Estimates, from a fitted model

# ML-estimated fundamental band gap [eV]; ML-estimated bulk modulus K [GPa]
Y1.3Na0.3Al0.7O2.92: 6.04, 140
Li0.5GePb1.4875Mn0.2625S4: 1.88, 37
SbBr5: 2.19, 7.8
Ga3SeO2: 2.59, 64
FeBSe: 0.79, 100
Al2F2Sb2S3Cl0.64Br7.36: 2.54, 12
Zn0.952Mg0.05Te0.97Sb0.028: 2.21, 49
SrSi2N2O2: 5.32, 110
BaZr0.9Fe0.1O3 (Pm-3m, no. 221): 3.12, 150
Zn0.93Mn0.07Te (F-43m, no. 216): 2.30, 49
CsSn0.21Pb0.79I3: 1.50, 13
Ag3Bi4I15: 1.77, 16
Dy2CaCoO5: 2.51, 140
BaN2Ti: 1.64, 100
NaInS0.7Se1.3: 2.57, 42
CsGaI3: 2.30, 12
InI2.25Br0.75: 2.47, 14
Ba4Sn0.08Ge0.92As4: 0.86, 36
Sn2Sb0.95Bi0.05S2I3: 1.55, 20
Ho0.28Lu0.72VO4: 3.67, 140
Cu2GeSe2.1S0.9: 1.13, 70
Cs2MoCl4Br2: 1.63, 13
CsTbSe2: 2.93, 39
Tb4Se3O4: 1.82, 90
Bi13S16.83Se0.17O3: 0.93, 47
K4HgI6: 3.20, 11
Ca2NiSO6: 4.23, 100
Cs0.05Li0.95SiB6: 2.31, 150
NaAl3P2S10: 3.43, 25
Be0.2Sr0.8O: 5.23, 100
Na0.02Ti0.98O2: 3.23, 200
GeP2S6: 2.78, 14